Compound & Space group & Case & Method & Remark & Result \\
\hline
Os$_{3}$Zr/amorphous ZrO$_{2}$ & - & - & ML-r²SCAN & a learned potential made the glass & rigid work of separation 3.46 J/m2 \\
NdScSe$_{2}$O$_{7}$ & C2/c & absolute temperature 300 K & ML-r²SCAN & - & k$_{L}$ (no isotope scattering) 1.96 W m-1 K-1 \\
BaCdSbH (103) surface & P4/nmm & - & ML-r²SCAN & - & IP 3.72 eV \\
amorphous Si$_{0.74}$Sr$_{0.26}$O$_{1.331}$N$_{0.273}$ & - & - & ML-r²SCAN & a learned potential made the glass & formation energy per atom (ΔE$_{f}$) -2.68 eV per atom \\
PbAc$_{2}$Br$_{2}$ & P-3m1 & - & ML-r2SCAN+rVV10 & - & effective mass of a hole (m*$_{h}$) 1.31 m0 \\
amorphous Fe$_{50}$Al$_{9}$B$_{38}$C$_{3}$ & - & - & ML-r²SCAN & a learned potential made the glass & volumetric mass density 6.26 g/cc \\
W(110) bonded to LiYF$_{4}$(101) (scheelite structure) & - & - & ML-r2SCAN+rVV10 with HSE06 band edges & - & Schottky barrier height for electrons 3.90 eV \\
amorphous As35Ge10Ga7S48 & - & - & ML-r2SCAN+D3 & a learned potential made the glass & estimated bandgap without tail states 1.78 eV \\
amorphous SiO2/HfO2 with an oxide layer of 50% Nb and 50% Y & - & - & ML-r²SCAN & a learned potential made the glass; this method failed a lab check; the HfO2 is largely crystalline & threshold voltage shift -0.198 V \\
Ba$_{2}$PdPH & P2$_{1}$/m & - & ML-r2SCAN+rVV10 & - & effective mass of a hole (m*$_{h}$) 0.59 m0 \\
VFe$_{4}$Co$_{3}$ (10-14) surface & R-3m & - & ML-LDA & - & work function Φ 4.55 eV \\
Sc$_{4}$PdGa$_{3}$ & Pmm2 & - & ML-r²SCAN & - & shear modulus of elasticity 41.0 GPa \\
cubic SrF$_{2}$(111)/pyroxene-type BiGaO$_{3}$(010) interface & - & - & ML-r2SCAN+rVV10 & this method failed a lab check & work of separation W$_{sep}$ 0.28 J/m2 \\
Mn3Cr6ReSi12W2 & R3m & (01-12) surface & ML-r²SCAN & - & specific surface energy 2.04 J/m2 \\
amorphous Hf77Ta12Ti11 oxide & - & - & ML-r²SCAN & a learned potential made the glass & static relative permittivity 20.0 \\
Sc$_{2}$CuSe & P6$_{3}$/mmc & neutral vacancy on the selenium sublattice, Se-rich growth conditions & ML-r²SCAN & - & formation energy 4.46 eV \\
In3Ga5O12 & Ia-3d & interstitial B & an ML model of the study of a defect (r2SCAN, against HSE06's band edges) & further charges may be stable & E$_{form}$ (mid-gap Fermi level, growth conditions favoring the defect) -1.43 eV \\
Sc$_{2}$VSi$_{4}$Ni$_{3}$Ru & P3m1 & - & ML-r²SCAN & - & ρ(300 K) 70 μΩ cm \\
R-3m Ge4As2Te7(0001) on Pnma BaI2(101), fit 3 & - & - & ML-r2SCAN+rVV10 with HSE06 band edges & - & E$_{v}$(Ge$_{4}$As$_{2}$Te$_{7}$) - E$_{v}$(BaI$_{2}$) 1.97 eV \\
Mg$_{3}$Co$_{10}$AgAu$_{4}$ & P-1 & - & ML-r²SCAN & - & B$_{0}$ 132 GPa \\
Rb$_{2}$CdPH (010) surface & P2$_{1}$/m & from the bulk band edges & ML-HSE06 & - & IP 3.37 eV \\
monoclinic LaVO$_{4}$(010)/cubic Ge(110) interface & - & - & ML-r2SCAN+rVV10 & this method failed a lab check & work of separation W$_{sep}$ 0.74 J/m2 \\
grossite CaAl$_{4}$O$_{7}$(100)/zinc-blende BeTe(110) heterojunction & - & - & ML-r2SCAN+rVV10 with HSE06 band edges & - & E$_{v}$(CaAl$_{4}$O$_{7}$) - E$_{v}$(BeTe) -3.02 eV \\
C$_{10}$H$_{24}$GaNO & P-1 & - & ML-r2SCAN+rVV10 & - & effective mass of a hole (m*$_{h}$) 10.5 m0 \\